Estimates, from a fitted model

# ML-estimated highest phonon frequency [THz]; ML-estimated thermal conductivity [W/(cm K)]; ML-estimated Debye temperature [K]; ML-estimated bulk modulus [gigapascals]
CaCo(CO3)2: 43.6 0.0408 529 100
LaFe3(BiO3)4: 19.7 0.0193 315 104
Rb1.44Mn2.31Ti5.69O16: 25.8 0.0221 510 135
Zr0.92Hf0.08O2: 22.4 0.0493 562 180
LiCuC2: 59.1 0.093 353 39.7
LiRuC2 [P-6m2, #187]: 37.6 0.273 479 130
MnZrN2: 17.8 0.100 540 177
ErLu3B4O12: 39.7 0.0446 469 167
Ti2O5F: 29.3 0.0313 516 78
CaTb2O4: 18.6 0.0201 408 119
Gd5HfSb3: 5.18 0.0392 211 66
GaSeS: 11.8 0.0179 235 28.7
Mg3Nd3B5O15: 38.1 0.0386 544 137
TaSiP: 14.2 0.190 489 190
KAgGe2N2: 23.3 0.0339 304 58
LiScSi2S0.03O5.97: 32.8 0.062 686 110